Machine-learning estimates, not calculations

When a film of hexagonal Ti3AlC2(0001) on tetragonal NbGa3(112) is calculated with ML-predicted r²SCAN+rVV10, the work of separation W_sep is 3.89 J m⁻².

When a film of cubic GdSb(100) on hexagonal CdSe(10-10) is calculated with ML-predicted r²SCAN+rVV10 (remark: this method failed a lab check: work of separation), the work of separation W_sep is 0.84 J m⁻².

We ran ML-predicted r²SCAN+rVV10 on a film of cubic V3Sb(100) on cubic BAs(111)A (remark: this method failed a lab check: work of separation) and found that its work of separation W_sep is 3.14 J m⁻².

We ran ML-predicted r²SCAN+rVV10 on a film of cubic Cu(111) on cubic NaI(100) (remark: this method failed a lab check: work of separation) and found that its work of separation W_sep is 0.46 J m⁻².

When a film of orthorhombic Cr3C(001) on orthorhombic CrB(111) is calculated with ML-predicted r²SCAN+rVV10, the work of separation W_sep is 6.2 J m⁻².

We ran ML-predicted r²SCAN+rVV10 on a film of rhombohedral InF3(01-12) on monoclinic AlGa3N4(010) [wurtzite (11-20)] and found that its work of separation W_sep is 2.21 J m⁻².

We ran ML-predicted r²SCAN+rVV10 on a film of tetragonal CuAl2(211) on rhombohedral Sb(0001) and found that its work of separation W_sep is 0.88 J m⁻².

When a film of rhombohedral Pt2Te3(0001) on orthorhombic YGe3(010) is calculated with ML-predicted r²SCAN+rVV10, the work of separation W_sep is 1.49 J m⁻².